Values estimated by a neural network for materials that may not exist (not first-principles results).

## HfNbCu2Sn4 (P4mm)
ML-r2SCAN meta-GGA results
states at Fermi level with spin-orbit coupling: 0.239 per eV per atom

## monoclinic Sn₂Ni₉Ti₄Ta₉ (C2/m)
ML-r2SCAN meta-GGA results
density: 11.8 g/cm³

## orthorhombic PtBa (Pnma)
ML-r2SCAN meta-GGA results
interband ε2 (1.25 eV): 16.1

## rhombohedral Pd₆Sb (R3̄m)
ML-r2SCAN meta-GGA results
interband ε2 (1 eV): 37.8

## LiCaNpBe3O8 (C2/c)
ML-r2SCAN meta-GGA results
hole mass (along c): 2.55 m_e

## rhombohedral Hg₁₈Mn₅Am₂S₃₀ (R3̄)
ML-r2SCAN meta-GGA results
remark: probably metallic, and in good metals electrons carry most of the heat
minimum lattice thermal conductivity: 0.381 W/(m K)

## tetragonal SrBi₃At₃Ru₃O₇ (I4mm)
ML-r2SCAN meta-GGA results
density: 8.91 g/cm³

## tetragonal Ru₂NbTiCa (I4/mmm)
ML-r2SCAN meta-GGA results
elastic constant (C11): 233 GPa